Machine-learning estimates, not calculations

surrogate HSE06 gives Hf on Ga's site next to a vacancy of Ga in zinc-blende GaAs (space group F-43m) an association energy (positive = bound) for Hf_Ga^+ + V_Ga^3- ⇌ (Hf_Ga–V_Ga)^2- of 1.06 eV.
surrogate HSE06 predicts that a S vacancy neighboring Zn-site Sn in zinc-blende ZnS (space group F-43m, No. 216) has an association energy (positive = bound) for Sn_Zn^0 + V_S^0 ⇌ (Sn_Zn–V_S)^0 of 1.69 eV.
ML-HSE06 gives Ga-site Y neighboring Ga-site Cd in wurtzite gallium nitride an association energy (positive = bound) for Cd_Ga^- + Y_Ga^0 ⇌ (Cd_Ga–Y_Ga)^- of 0.01 eV.
estimated HSE06 gives Ag on Si's site next to Sn on Si's site in diamond cubic Si (space group Fd-3m) an association energy (positive = bound) for Ag_Si^- + Sn_Si^0 ⇌ (Ag_Si–Sn_Si)^- of 0.31 eV.